Surrogate-model predictions

formula & space group & system & theory & remark & result \\
\hline
4H-SiC & P63mc & Be on Si's site next to interstitial Fe & ML-predicted HSE06 & - & E$_{b}$ (isolated defects minus complex) for neutral pair from neutral constituents 4.33 eV \\
cubic diindium trioxide & - & Mg-Sr pair (Mg$_{\mathrm{In}}$–Sr$_{\mathrm{In}}$) & surrogate HSE06 & - & E$_{b}$ (isolated defects minus complex) for (Mg$_{\mathrm{In}}$-Sr$_{\mathrm{In}}$)$^{-}$ formed from Mg$_{\mathrm{In}}^{0}$ + Sr$_{\mathrm{In}}^{-}$ 0.4 eV \\
disilicon dinitride oxide & Cmc2$_{1}$ & Mg-P pair (Mg$_{\mathrm{Si}}$–P$_{\mathrm{Si}}$) & estimated HSE06 & shallow levels aren't counted & (0/+) CTL above the VBM 0.68 eV \\
θ-aluminum(III) oxide & C2/m & In-Te pair (In$_{\mathrm{Al}}$–Te$_{\mathrm{O}}$) & ML-HSE06 & shallow levels aren't counted & (2+/3+) CTL above the VBM 0.52 eV \\
β-gallium sesquioxide & C2/m & Si-N pair (Si$_{\mathrm{Ga}}$–N$_{\mathrm{i}}$) & estimated HSE06 & shallow levels aren't counted & (2+/3+) CTL above the VBM 0.94 eV \\
hafnium(IV) oxide & Pca2$_{1}$ & vacancy-mediated Y diffusion on the Hf sublattice, polar orthorhombic, q=-5 & ML-predicted HSE06 & - & migration barrier 2.95 eV \\
wurtzite GaN & P63mc & Al on Ga's site next to Y on Ga's site & ML-predicted HSE06 & - & E$_{b}$ (isolated defects minus complex) for (Al$_{\mathrm{Ga}}$-Y$_{\mathrm{Ga}}$)$^{0}$ formed from Al$_{\mathrm{Ga}}^{0}$ + Y$_{\mathrm{Ga}}^{0}$ 0.03 eV \\
elemental silicon & - & Cr-H pair (Cr$_{\mathrm{i}}$–H$_{\mathrm{i}}$) & surrogate HSE06 & - & E$_{b}$ (isolated defects minus complex) for neutral pair from neutral constituents 2.1 eV \\
α-quartz SiO2 & P3221 & As on Si's site next to interstitial Cu & estimated HSE06 & shallow levels aren't counted & (0/+) CTL above the VBM 3.1 eV \\
rutile tin(IV) oxide & P4$_{2}$/mnm & Nb-K pair (Nb$_{\mathrm{Sn}}$–K$_{\mathrm{i}}$) & ML-predicted HSE06 & - & E$_{b}$ (isolated defects minus complex) for (Nb$_{\mathrm{Sn}}$-K$_{\mathrm{i}}$)$^{2+}$ formed from Nb$_{\mathrm{Sn}}^{+}$ + K$_{\mathrm{i}}^{+}$ -0.23 eV \\
cubic diamond (carbon) & - & B-Si pair (B$_{\mathrm{C}}$–Si$_{\mathrm{C}}$) & surrogate HSE06 & - & E$_{b}$ (isolated defects minus complex) for (B$_{\mathrm{C}}$-Si$_{\mathrm{C}}$)$^{+}$ formed from B$_{\mathrm{C}}^{-}$ + Si$_{\mathrm{C}}^{0}$ + 2 h⁺ 0.58 eV \\
gallium monoarsenide & - & Mg-Mo pair (Mg$_{\mathrm{Ga}}$–Mo$_{\mathrm{Ga}}$) & surrogate HSE06 & - & E$_{b}$ (isolated defects minus complex) for neutral pair from neutral constituents 1.1 eV \\
zinc-blende boron nitride & - & substitutional S impurity at the N site paired with a vanadium interstitial defect & surrogate HSE06 & - & E$_{b}$ (isolated defects minus complex) for Fermi energy at mid-gap -0.92 eV \\